Machine-learning estimates, not calculations

ML-estimated r2SCAN+rVV10 predicts that P6̄m2 WC (112̄0) on top of Fd3̄m MgAl₂O₄ (111) (remark: this method failed a lab check: work of separation) has an interfacial work of separation of 2.97 J/m2. ML-estimated r2SCAN+rVV10 gives Pm-3m TbMg(100) on Pm-3m HfRu(100) an interfacial work of separation of 3.85 J/m2.